Estimates from a network trained on simulations for possibly hypothetical materials (not simulated directly).

Calculations on tetragonal intermetallic Sc12TiZn3 [P4/mmm] with ML-r²SCAN yield a modulus of rigidity of 35 GPa.